Surrogate-model predictions

compound & space group & case & theory & remark & result \\
\hline
Hf0.5Zr0.5O2 in hafnia's polar orthorhombic form, with Hf and Zr in alternate (001) planes & - & yttrium at a hafnium site beside substitutional iron on the hafnium sublattice & ML-predicted HSE06 & shallow levels aren't counted & transition level above valence band (-1/-2) 1.33 eV \\
4H-SiC & - & substitutional As on the Si site next to Mg occupying one Si site & estimated HSE06 & shallow levels aren't counted & +1/0 thermodynamic level (from VBM) 0.31 eV \\
rock-salt MgO & - & first-neighbour pair formed by the Sn_Mg substitutional defect and the Mn_i defect & estimated HSE06 & shallow levels aren't counted & thermodynamic +4/+3 level above the valence band 2.22 eV \\
monoclinic HfO2 & - & boron atom occupying a hafnium site next to tantalum replacing a hafnium atom & estimated HSE06 & shallow levels aren't counted & +2/+1 charge-state transition energy above the VBM 0.44 eV \\
germanium & - & Ge vacancy paired with the Be-on-Ge substitution at nearest-neighbour distance & ML-estimated HSE06 & shallow levels aren't counted & transition level above valence band (-1/-2) 0.31 eV \\
β-Si3N4 & - & first-neighbour pair formed by one N atom in an interstitial position and Mg on the Si sublattice & ML-HSE06 & shallow levels aren't counted & thermodynamic +1/0 level above the valence band 0.85 eV \\
molybdenite (MoS2) & P63/mmc & Hf at a site normally held by Mo immediately neighbouring a single Na atom replacing Mo & ML-HSE06 & shallow levels aren't counted & 0/-1 level relative to the VBM 0.07 eV \\
zinc-blende AlAs & F-43m & silver at an aluminum site next to a magnesium atom occupying an aluminum site & ML-estimated HSE06 & shallow levels aren't counted & 0/-1 level relative to the VBM 0.4 eV \\
β-Ga2O3 & - & arsenic at an oxygen site next to rhenium at a gallium site & estimated HSE06 & shallow levels aren't counted & E(+2/+1) − E_VBM 2.14 eV \\
anatase TiO2 & - & complex of an extra, interstitial iron atom and interstitial sodium & ML-HSE06 & shallow levels aren't counted & ε(+3/+2) − E_V 2.29 eV \\
α-Al2O3 & R-3c & B_Al-Zn_Al complex & ML-HSE06 & shallow levels aren't counted & location of ε(-1/-3) above the valence band edge 7.67 eV \\
diamond (C) & - & first-neighbour pair formed by B on the C sublattice and a single Be interstitial & ML-predicted HSE06 & shallow levels aren't counted & +1/0 charge-state transition energy above the VBM 0.2 eV \\